Machine-learning estimates, not calculations

[estimated hybrid DFT (HSE06)] baddeleyite-type HfO₂, Li-Ta pair (Liᵢ–Ta_Hf): binding energy of the complex (> 0 is attractive) for Fermi level at the host's own trapped hole's level = -0.13 eV
[surrogate hybrid DFT (HSE06)] 4H-SiC, C-Au pair (Cᵢ–Au_C): binding energy of the complex (> 0 is attractive) for Au_C⁻¹ + Cᵢ⁰ → (Au_C-Cᵢ)⁻¹ = 2.38 eV